Approximate values from a learned model (not calculations)

ML-r²SCAN with HSE06's shift run on amorphous Nb0.52La0.48O2.02 (remark: a learned potential made the glass; this method failed a lab check) finished: n (λ = 633 nm) = 2.097
ML-r²SCAN with HSE06's shift run on amorphous Sn58Ni42 oxide (remark: a learned potential made the glass; this method failed a lab check) finished: n (λ = 633 nm) = 2.070
ML-r²SCAN with HSE06's shift run on amorphous Si0.55Na0.29Sr0.16O1.41 (remark: a learned potential made the glass; this method failed a lab check) finished: n (λ = 633 nm) = 1.541
ML-r²SCAN with HSE06's shift run on amorphous Mo57Zn30Al13 oxide (remark: a learned potential made the glass; this method failed a lab check) finished: n (λ = 633 nm) = 1.911
ML-r²SCAN with HSE06's shift run on amorphous Ta76B24 oxide (remark: a learned potential made the glass; this method failed a lab check) finished: n (λ = 633 nm) = 1.998
ML-r²SCAN with HSE06's shift run on amorphous Ti0.62Ta0.26Ba0.12O2.01 (remark: a learned potential made the glass; this method failed a lab check) finished: n (λ = 633 nm) = 2.230
ML-r²SCAN with HSE06's shift run on amorphous Sn0.56P0.24In0.2O2.02 (remark: a learned potential made the glass; this method failed a lab check) finished: n (λ = 633 nm) = 1.917
ML-r²SCAN with HSE06's shift run on amorphous Bi0.66Te0.34O1.67 (remark: a learned potential made the glass; this method failed a lab check) finished: n (λ = 633 nm) = 2.306